Estimates for ideal, clean interfaces

{"formula": "P63/mmc PdTe(0001) on R-3m KErS2(0001)", "xc": "ML-estimated r2SCAN+rVV10", "remark": "this method failed a lab check: work of separation", "work of separation (WoS) [J m-2]": 0.48}